Estimated by a model fitted to DFT

With ML-r2SCAN+rVV10, we obtain for Fm-3m Ni(100) on Pnma PtGe(011) a W_sep of 2.97 J/m².